Estimates for ideal, clean interfaces

rhombohedral NaInSe2(01-12) covered by hexagonal Zr5Al3C(0001)
functional: ML-predicted r²SCAN+rVV10
remark: this method failed a lab check: work of separation
ideal work of separation (W_sep): 2.25 J/m^2

C2/m TiO(20-1) on Fm-3m ZrC(100)
functional: ML-predicted r²SCAN+rVV10
ideal work of separation (W_sep): 2.19 J/m^2